formula, space group, system, functional, remark, result
YbAuAl, P-62m, -, ML-DFT-r2SCAN, -, Drude plasma frequency 3.36 eV
Ta3BC, Cmcm, -, ML-DFT-PBEsol, -, bulk resistivity at room temperature 27.3 μΩ-cm
melt-quenched amorphous Ga21S6Se73, -, -, an ML model of a learned potential, -, mass density (ρ) 4.25 g/cm^3
ScTiNbB6, P6mm, -, ML-DFT-r2SCAN, -, predicted VBM–CBM gap 0.00 eV
LaSmBa2 (001), Pmmn, -, ML-DFT-r2SCAN, -, surface energy σ 0.38 J m-2
Ba10Ga9Ge5Ir6, Pm-3m, -, ML-DFT-r2SCAN, -, E_f -0.63 eV atom⁻¹
CuAsTe, Pbcn, -, ML-DFT-r2SCAN, -, predicted VBM–CBM gap 0.00 eV
"a-SiO2/(In,Sr)Ox/a-HfO2 (In:Sr = 75:25 in the interlayer)", -, -, ML-DFT-r2SCAN, a learned potential made the glass; this method failed a lab check; the HfO2 is largely crystalline, ΔVth -0.513 V
Ca3Ga2As4, Pnnm, As vacancy (V(As)), ML-DFT-HSE06, further charges may be stable, donor level (+/0) above Ev 0.60 eV
CdS0.0625Se0.9375/ZnS0.3125Te0.6875 on GaSb(001), -, -, ML-HSE06 + spin-orbit coupling, this method failed a lab check, CBM of ZnS0.3125Te0.6875 relative to CdS0.0625Se0.9375 0.88 eV
SrAg5, P6/mmm, "Ag–Sr exchange defect, charge: 0", ML-DFT-r2SCAN, -, energy cost of swapping two nearby atoms 2.19 eV
"a-SiO2/(Al,La)Ox/a-HfO2 (Al:La = 75:25 in the interlayer)", -, -, ML-DFT-r2SCAN, a learned potential made the glass; this method failed a lab check; the HfO2 is largely crystalline, ΔVth -0.162 V
AlCuNi2Ge5Pt3, Cm, -, ML-MS2, -, E_f -0.41 eV atom⁻¹
ivsite (Na3(HSO4)(SO4)), -, (10-1)-oriented surface, ML-DFT-r2SCAN, -, surface energy σ 0.33 J m-2
BaNa2RuF8, P2/m, -, ML-DFT-r2SCAN, without LO-TO splitting, ω_max(Γ) 603 cm⁻¹
La6Pt13Zn4, I-43m, -, ML-DFT-r2SCAN, -, bulk modulus K 130 GPa